Properties predicted by machine learning for possibly hypothetical materials.

We ran ML-DFT (r2SCAN) on Mg2Zr3O8 [C2/m] and found that its r2SCAN-BTE orientationally averaged lattice thermal conductivity at 300 K in the isotopically pure limit is 6.1 W/m-K.

When orthorhombic SnSe<sub>3</sub> [Fmmm] is calculated with ML-r2SCAN+rVV10, the compression modulus is 33.4 GPa.